Estimated by a model fitted to DFT

{"compound": "SiC", "system": "interstitial Ti, q = 0, 3C", "method": "ML-r2SCAN", "activation energy for migration [eV]": 2.11}